Neural-network predictions for materials that may not exist.

Task: estimate the ML-HSE06+SOC result for the junction between In₀.₂₅Al₀.₇₅As₀.₄₃₇₅P₀.₅₆₂₅ and AlP, strained to GaAs (001) (remark: this method failed a lab check).
Answer: valence band lineup (In₀.₂₅Al₀.₇₅As₀.₄₃₇₅P₀.₅₆₂₅ measured from AlP) 0.3 eV